Estimated by a model fitted to DFT

crystal	case	theory	migration barrier [eV]
Ge	Pd diffusing interstitially, 2+ charge state	estimated r2SCAN meta-GGA	0.44